cobalt (101̄0)–ML antimonene interface | ML-r2SCAN+rVV10 with HSE06 band edges (remark: this method failed a lab check) | electron barrier 0.90 eV
monolayer SnO on Rh(110) | ML-r2SCAN+rVV10 with HSE06 band edges (remark: this method failed a lab check) | electron barrier 2.12 eV
palladium (100)–ML h-BN interface | ML-r2SCAN+rVV10 with HSE06 band edges (remark: this method failed a lab check) | electron barrier 2.88 eV
tantalum nitride (100)–ML gallium telluride interface | ML-r2SCAN+rVV10 with HSE06 band edges (remark: this method failed a lab check) | electron barrier 0.47 eV
nickel ditelluride–ML tungsten disulfide interface | ML-r2SCAN+rVV10 with HSE06 band edges (remark: this method failed a lab check) | electron barrier 0.84 eV
zirconium silicon sulfide–ML gallium selenide interface | ML-r2SCAN+rVV10 with HSE06 band edges (remark: this method failed a lab check) | electron barrier 1.49 eV
niobium carbide (100)–ML platinum disulfide interface | ML-r2SCAN+rVV10 with HSE06 band edges (remark: this method failed a lab check) | electron barrier 0.70 eV
rhenium (101̄0)–ML bismuth oxychloride interface | ML-r2SCAN+rVV10 with HSE06 band edges (remark: this method failed a lab check) | electron barrier -0.33 eV